Rough figures, taken from calculations and perturbed at random

According to approximate r²SCAN, Cr interstitial migration in cubic calcium difluoride (Fm-3m) (fluorite-type, 1+ charge state, unpaired electrons: 5) (remark: r2SCAN's barrier changed by -0.31 eV from the smaller supercell to the larger, so it may not be converged in the cell's size) has an Em (3D) of 1.36 eV.